Estimates, from a fitted model

For each compound: ML-estimated volume per atom [Å³ per atom]; ML-estimated polycrystalline bulk modulus [gigapascals]; ML-estimated thermal conductivity [W/(m K)]; ML-estimated linear thermal expansion coefficient [10⁻⁶/K]
Mo₀.₀₆W₀.₉₄ 15.75, 315, 120, 4.7
Fe₃Ga₂Ge₄O₁₄ (space group P321, trigonal) 10.93, 154, 3.5, 6.9
Hg₃La 24.8, 58, 14, 21.0
Nd6Sn3Sb2Se3S15 23.3, 58, 0.71, 12.6
H₈MoO₄N₂ (space group Pnma, orthorhombic) 9.35, 18.8, 1.9, 25.6
Ce2.25Pr0.75Fe0.1Ga1.6S7 22.6, 71, 1.0, 12.1
V₅NaSe₈ 19.76, 69, 2.0, 13.6
KH₆Ge₃ClN₂ 15.15, 16.8, 1.4, 22.9
LiC₃O₆NH₈S 9.45, 19.6, 1.3, 28.0
Ag₂GeZnTe₄ 29.6, 42.5, 1.0, 7.9
SnCl3 28.7, 14.2, 0.8, 28.5
TiRbSi₂O₆ 13.18, 92, 2.6, 8.2
Pt₂K 19.43, 114, 27, 14.8
Cl₆KZn₆ 24.6, 21.4, 1.0, 27.9
RbTmAs₂O₇ 15.90, 53, 2.0, 10.2
NiCl₂C₃H₆N₄ 11.75, 17.3, 2.9, 23.5
Fe2H5C8S2F6 12.86, 15.5, 2.6, 22.5
Nb₂YbH₇P₂N₈ 10.56, 64, 3.4, 10.9
Li3LaDy2O6 13.01, 106, 2.0, 13.1
Hg₂Mg₂SF₆ 14.76, 64, 1.0, 18.7
NiTiHo 18.82, 86, 6.4, 11.7
Zn₈Sb₈Se₁₃S₇ 24.6, 32.4, 1.0, 12.9
SmSCl 23.9, 60, 1.4, 15.5